Surrogate-model predictions

With ML-predicted r2SCAN+rVV10, we obtain for a Li(110)/YB₆(110) stack an interface separation energy of 2.51 J/m².
Calculations on an YIr₂(111)/Hf₂Ge(112) stack with ML-predicted r2SCAN+rVV10 yield an interface separation energy of 5.1 J/m².
Calculations on a ThNi₂(101̄0)/LaSn₃(110) stack with ML-predicted r2SCAN+rVV10 yield an interface separation energy of 3.08 J/m².
With ML-predicted r2SCAN+rVV10, we obtain for Pm-3m HfRu(100) on P-3m1 MgBr2(0001) (remark: this method failed a lab check: work of separation) an interface separation energy of 0.68 J/m².
With ML-predicted r2SCAN+rVV10, we obtain for Sc(0001)/GaN(112̄0) (remark: this method failed its lab check) a work of interfacial separation per unit area of 3.44 J/m².
With ML-predicted r2SCAN+rVV10, we obtain for a HoMg(110)/Ru₂Si(010) stack an interface separation energy of 3.58 J/m².
With ML-predicted r2SCAN+rVV10, we obtain for a GaAs(110)/SrHfO₃(010) stack an interface separation energy of 0.85 J/m².
Calculations on a Ru(0001)/Mo₃B₂(110) stack with ML-predicted r2SCAN+rVV10 yield an interface separation energy of 5.87 J/m².
Calculations on I4/mmm Ba2ZnN2(001) on P-421m BaTe3(001) with ML-predicted r2SCAN+rVV10 yield an interface separation energy of 0.64 J/m².
Calculations on a WSi₂(001)/Ba₂ZnBi₂(010) stack with ML-predicted r2SCAN+rVV10 (remark: this method failed a lab check: work of separation) yield an interface separation energy of 1.25 J/m².
With ML-predicted r2SCAN+rVV10, we obtain for a BaNb₄O₆(001)/MoP(101̄1) stack an interface separation energy of 1.97 J/m².
Calculations on a HgIn(101̄4)/BaNiF₆(112̄0) stack with ML-predicted r2SCAN+rVV10 (remark: this method failed a lab check: work of separation) yield an interface separation energy of 1.79 J/m².
With ML-predicted r2SCAN+rVV10, we obtain for an YZn(100)/Si(110) stack (remark: this method failed a lab check: work of separation) an interface separation energy of 3.22 J/m².
Calculations on a SrTiO₃(110)/CaF₂(110) stack with ML-predicted r2SCAN+rVV10 yield an interface separation energy of 0.92 J/m².
Calculations on an Ag(110)/HoMg(100) stack with ML-predicted r2SCAN+rVV10 yield an interface separation energy of 2.4 J/m².
With ML-predicted r2SCAN+rVV10, we obtain for a Nb₃Al₂C(110)/PbF₂(110) stack (remark: this method failed a lab check: work of separation) an interface separation energy of 1.54 J/m².